Surrogate-model predictions

ML-predicted r2SCAN+rVV10 predicts that hexagonal Re(10-11) grown on tetragonal Nb5Te4(100) has a work of separation of 1.8 J/m². ML-predicted r2SCAN+rVV10 gives PuBr3-type DyCl3(021) grown on cubic SrTe(100) a work of separation of 0.28 J/m². ML-predicted r2SCAN+rVV10 gives CrSi2-type TaGe2(10-10) grown on calcium ferrite-type SrIn2O4(001) (remark: this method failed a lab check: work of separation) a work of separation of 1.99 J/m². ML-predicted r2SCAN+rVV10 predicts that tetragonal TaAs(101) grown on hexagonal SrAs(10-10) (remark: this method failed a lab check: work of separation) has a work of separation of 1.7 J/m². ML-predicted r2SCAN+rVV10 predicts that cubic ErNiSb(110) grown on monoclinic Cu2SiSe3(010) has a work of separation of 1.48 J/m². ML-predicted r2SCAN+rVV10 gives cubic BaSnO3(110) grown on tetragonal CuGaTe2(110) a work of separation of 1.22 J/m². ML-predicted r2SCAN+rVV10 predicts that Sn(100) on a delafossite-type PdCoO2(01−11) substrate (remark: this method has passed no lab check, and failed one on pairs that react) has a work of separation of 1.99 J/m². ML-predicted r2SCAN+rVV10 gives Cd(0001) on a rock salt-type NaF(001) substrate (remark: this method failed a lab check: a work of adhesion's change between two substrates) a work of separation of 0.28 J/m².